Estimated by a model fitted to DFT

[ML-predicted r2SCAN] SnO2 in P42/mnm, titanium migration by the interstitial mechanism, rutile, charge +1: rate-limiting migration barrier = 1.02 eV
[ML-r2SCAN] 4H-SiC, W_int carrying total charge +4: hopping barrier for long-range diffusion = 2.4 eV